Output of a DFT surrogate (not calculations)

monolayer arsenene on Co(0001); ML-r2SCAN+rVV10; unrelaxed work of separation 1.54 J/m²
Ag(100)/1L-antimonene junction; ML-r2SCAN+rVV10; unrelaxed work of separation 0.89 J/m²
Cu(110)/1L-ZrS2 junction; ML-r2SCAN+rVV10; unrelaxed work of separation 1.32 J/m²
Pd(110)/1L-Bi2Se3 junction; ML-r2SCAN+rVV10; unrelaxed work of separation 2.29 J/m²